Machine-learning estimates, not calculations

Crystal & Theory & Work of separation [J/m²] \\
\hline
fcc Pd (110)/hexagonal VB$_{2}$ (10$\bar{1}$1) stack & ML-predicted r²SCAN+rVV10 & 3.7 \\